Neural-network predictions for real and hypothetical materials (not calculations)

Within ML-HSE06, Sb_Ge in Cu2GeMgTe4 (I-42m, no. 121) (remark: further charges may be stable) is found to have a transition level above valence band (0/-1) of 0.86 eV.
Al3FK4O12Si3 (P-43n, no. 218) (at a temperature of 300 K) was studied in ML-r2SCAN, where its isotopically pure lattice thermal conductivity equals 2.45 W/(m K).
Mg2HgSe3 (Cc) was studied in ML-HSEsol, where its electronic permittivity equals 5.41.
Within ML-r²SCAN with HSE06's shift, a-Ti0.7Y0.24Nb0.06Ox (remark: a learned potential made the glass; this method failed a lab check) is found to have an estimated Tauc gap of 4.17 eV.
GeS monolayer/graphite was studied in ML-r²SCAN+rVV10, where its unrelaxed work of separation equals 0.33 J/m².
Within ML-r2SCAN, Si24SrTa11 (C2, no. 5) is found to have a formation energy of -0.37 eV/atom.
Within ML-r²SCAN+rVV10, MgSi2Hg3S2O12 (I4mm) is found to have a bulk modulus of 67 GPa.
GaLaO6SnSr (P21, no. 4) was studied in ML-r2SCAN, where its static dielectric constant equals 20.3.